compound, method, shortest nearest-neighbour distance across the interface [angstrom]
cubic InP(110) with a cubic SmRh(110) overlayer, ML-r²SCAN+rVV10, 2.43
cubic Sr₃SnO(110) with a tetragonal Nb₅Te₄(110) overlayer, ML-r²SCAN+rVV10, 2.94